Neural-network predictions for real and hypothetical materials (not calculations).

ScAlP₂ [P-4m2], neutral vacant phosphorus site, P-rich / ML-r2SCAN / change in net magnetisation: 0.98 μ_B
CaPdGa₂ [Cmcm], neutral vacant calcium site, Ca-rich / ML-r2SCAN / change in net magnetisation: 0.00 μ_B
La₈Sn₅As [I-4], neutral vacant lanthanum site, La-rich / ML-r2SCAN / change in net magnetisation: -0.63 μ_B
TiHgMn [Cmcm], neutral vacant manganese site, Mn-rich / ML-r2SCAN / change in net magnetisation: 0.40 μ_B
Zn4Te3O [P-43m], neutral Te vacancy, Te-rich / ML-r2SCAN / change in net magnetisation: 0.00 μ_B
Sn₂Mn₄GaSi₃ [P-4m2], neutral vacant silicon site, Si-rich / ML-r2SCAN / change in net magnetisation: 1.19 μ_B
Zr₈Co₉Rh₃N₁₀ [P6₃22], neutral vacant rhodium site, Rh-rich / ML-r2SCAN / change in net magnetisation: 0.36 μ_B
MnPt₅As [P4/mmm], neutral vacant manganese site, Mn-rich / ML-r2SCAN / change in net magnetisation: -5.47 μ_B